MnOsAl4 (P4/mmm, No. 123); ML-DFT-r2SCAN; shear elastic modulus: 108 GPa